Calculated results with some random noise added

Q: What does approximate HSE06 give for one Ta atom in place of a host Hf atom as a nearest neighbour of the N interstitial in monoclinic HfO2 (space group P21/c) (remark: Ta_Hf–N_i can rearrange into a lower defect; N_i(-3) can rearrange into a lower defect; the host may rearrange around N_i(-3); N_i can rearrange into a lower defect)?
A: The pair binding energy (Ta_Hf(-1) + N_i(-3) → Ta_Hf–N_i(-4)) is -0.61 eV.

Q: What does approximate HSE06 give for a complex of Si substituting for Zr and the Ga-on-Zr substitution at nearest-neighbour separation in monoclinic ZrO2 (space group P21/c) (remark: some electrons of Ga_Zr–Si_Zr(-3) may be the host's own; the host may rearrange around Ga_Zr–Si_Zr(-3); some electrons of Si_Zr(-2) may be the host's own)?
A: The binding energy with the Fermi level at the conduction band's bottom is -0.13 eV.

Q: What does approximate HSE06 give for Ge on the Al site paired with a Hf_Al substitution in α-Al2O3?
A: The neutral complex dissociation energy is 3.34 eV.

Q: What does approximate HSE06 give for N at an O site beside Al at a Ge site in rutile GeO2 (space group P42/mnm)?
A: The binding energy (positive if they attract) (Al_Ge(-1) + N_O(-1) → Al_Ge–N_O(-2)) is -1.45 eV.

Q: What does approximate HSE06 give for a nearest-neighbor pair of a Mg atom occupying a Hf site and Al in place of one Zr atom in Hf0.5Zr0.5O2 in hafnia's polar orthorhombic form, with Hf and Zr in alternate (001) planes (remark: Al_Zr–Mg_Hf can rearrange into a lower defect)?
A: The binding energy (positive if they attract) (Al_Zr(-1) + Mg_Hf(-2) → Al_Zr–Mg_Hf(-3)) is -0.2 eV.

Task: estimate the approximate HSE06 result for a single H interstitial and the O_i defect side by side in crystalline InGaZnO4, with Ga and Zn ordered in rows.
Answer: binding energy in the neutral charge state 0.86 eV

Task: estimate the approximate HSE06 result for a complex of substitutional Li on the Ga sublattice and a Li atom at an interstitial site in wurtzite GaN.
Answer: association energy for Li_Ga(-2) + Li_i(+1) → Li_Ga–Li_i(-1) 1.75 eV

Q: What does approximate HSE06 give for Si at an Al site next to Zn substituting for Al in wurtzite AlN?
A: The binding energy associated with Si_Al(+1) + Zn_Al(-1) → Si_Al–Zn_Al(0) is 1.05 eV.

Q: What does approximate HSE06 give for a complex of a vacant oxygen site and a H_i interstitial in hafnon, HfSiO4?
A: The binding energy (positive if they attract) (v_O(-2) + H_i(-1) → v_O–H_i(-3)) is 0.96 eV.

Q: What does approximate HSE06 give for the Ti_Mo-V_Mo complex in bulk 2H-MoS2 (remark: Ti_Mo–v_Mo(-3) may not be converged)?
A: The association energy for Ti_Mo(-2) + v_Mo(-1) → Ti_Mo–v_Mo(-3) is 0.12 eV.

Q: What does approximate HSE06 give for silicon substituting for boron beside substitutional sulfur on the nitrogen sublattice in c-BN?
A: The binding energy (positive if they attract) (S_N(+1) + Si_B(+1) → S_N–Si_B(+2)) is -1.7 eV.

Q: What does approximate HSE06 give for the Be_In-Mg_In pair in zinc-blende InP?
A: The binding energy of the pair in charge state -2 is 0.14 eV.

Q: What does approximate HSE06 give for Li on the Mg site next to N at an O site in rock-salt MgO?
A: The energy gain upon Li_Mg(-1) + N_O(-1) → Li_Mg–N_O(-2) is -0.92 eV.

Task: estimate the approximate HSE06 result for a single Zn atom replacing Ga directly beside one F atom in place of a host O atom in β-Ga2O3.
Answer: pair binding energy at total charge 0 0.95 eV

Q: What does approximate HSE06 give for Sn on In's site next to Zr on In's site in bixbyite In2O3?
A: The complex binding energy with E_F at the conduction band's bottom is -0.38 eV.

Q: What does approximate HSE06 give for a complex of Sn on the Ge sublattice and Sn substituting for Ge at nearest-neighbour separation in SiGe, ordered as zinc blende (the real alloy is random) (remark: Sn_Ge–Sn_Ge(0) can rearrange into a lower defect; Sn_Ge(0) can rearrange into a lower defect)?
A: The binding energy for Sn_Ge(0) + Sn_Ge(0) → Sn_Ge–Sn_Ge(0) is 0.01 eV.